Estimates for ideal, clean interfaces

surrogate r2SCAN+rVV10 predicts that P4132 Nb3Al2C(110) on F-43m CdS(110) (remark: this method failed a lab check: work of separation) has an ideal work of separation of 1.98 J/m^2.
surrogate r2SCAN+rVV10 predicts that a Ni3Si (100)/ScS (100) stack has an ideal work of separation of 2.7 J/m^2.
surrogate r2SCAN+rVV10 gives a Sb2S3 (100)/RbLaO2 (10-14) stack an ideal work of separation of 0.42 J/m^2.
surrogate r2SCAN+rVV10 gives a CdP2 (010)/ZnO (10-10) stack an ideal work of separation of 0.91 J/m^2.
surrogate r2SCAN+rVV10 gives Pnma PtGe(001) on R-3m Bi2GeTe4(0001) (remark: this method failed a lab check: work of separation) an ideal work of separation of 0.55 J/m^2.
surrogate r2SCAN+rVV10 gives the YVO4 (110)/Os (0001) interface (remark: this method failed a lab check: a work of adhesion's change between two substrates) an ideal work of separation of 1.08 J/m^2.
surrogate r2SCAN+rVV10 gives a TiSi (110)/ZrB12 (100) stack an ideal work of separation of 3.13 J/m^2.
surrogate r2SCAN+rVV10 gives P-421c Pd4S(110) on Cmc21 Gd3GaO6(110) (remark: this method failed a lab check: work of separation) an ideal work of separation of 1.9 J/m^2.